Surrogate-model predictions

With estimated hybrid DFT (HSE06), we obtain for the complex formed by W-site Cd and Se-site F in 2H-WSe2 (space group P63/mmc) (remark: shallow levels aren't counted) a transition level above valence band (-1/-2) of 1.03 eV.